# Predictions of a model fitted to DFT for real and hypothetical materials

Compound & Space group & Method & Estimated bandgap [eV] \\
\hline
PtNi$_{2}$Y$_{5}$ & #140 & ML-r²SCAN & 0.00 \\
AlZn$_{2}$Ag$_{3}$ & #65 & ML-r²SCAN & 0.00 \\
TiO$_{4}$S & #82 & ML-r²SCAN+U & 2.23 \\
SrMgAlSn2 & I-4m2 & ML-r²SCAN & 0.00 \\
UNiPbO$_{6}$ & #149 & ML-r²SCAN+U+rVV10 & 1.36 \\
AgRh$_{3}$Fe$_{2}$ & #123 & ML-r²SCAN & 0.00 \\
Sc$_{2}$NaO$_{4}$ & #57 & ML-r²SCAN & 1.10 \\
Ba3Sr9Ti4O20 & R3m & ML-r²SCAN & 3.43 \\